Neural-network predictions for possibly hypothetical materials (not simulated directly).

We ran ML-DFT (r2SCAN) on ZrCrCuS4 in #14 (300 K) and found that its isotopically pure lattice thermal conductivity is 3.6 W/(m·K).

When Mn2La4As5 (10-12) in #164 is calculated with ML-r2SCAN+rVV10, the surface energy per unit area is 1.03 J m-2.

When a neutral platinum-site vacancy (V_Pt) in PtSi (platinum silicide) in #198 (Pt-rich conditions) is calculated with ML-DFT (r2SCAN), the E_form is 0.84 eV.

We ran ML-r2SCAN+rVV10 on amorphous Nb96B4 oxide (remark: a learned potential made the glass) and found that its material density is 4.05 g/cm3.